Estimates for ideal, clean interfaces

ML-estimated r2SCAN+rVV10 run on tetragonal Ta5Si3(110) grown on cubic CoAl(111) finished: interfacial work of separation = 5.11 J/m²
ML-estimated r2SCAN+rVV10 run on cubic Ni3Ge(100) grown on tetragonal ZrO2(101) (remark: this method failed a lab check: work of separation) finished: interfacial work of separation = 1.94 J/m²
ML-estimated r2SCAN+rVV10 run on I4/mmm TaNi2(112) on I4/mcm Ta2Ni(211) finished: interfacial work of separation = 5.3 J/m²
ML-estimated r2SCAN+rVV10 run on cubic Ir(100) grown on tetragonal Nb4N5(100) finished: interfacial work of separation = 3.81 J/m²
ML-estimated r2SCAN+rVV10 run on Ga(010)/rock salt-type KBr(001) (remark: this method failed a lab check: a work of adhesion's change between two substrates) finished: interfacial work of separation = 0.33 J/m²
ML-estimated r2SCAN+rVV10 run on Fd-3m YIr2(111) on Fm-3m Pt(110) finished: interfacial work of separation = 4.87 J/m²
ML-estimated r2SCAN+rVV10 run on Pd(001)/bismite-type Bi2O3(−101) (remark: this method failed a lab check: a work of adhesion's change between two substrates) finished: interfacial work of separation = 1.24 J/m²
ML-estimated r2SCAN+rVV10 run on P-4m2 InGaAs2(100) [zincblende (110)] on Fd-3m ZnCr2O4(110) finished: interfacial work of separation = 1.36 J/m²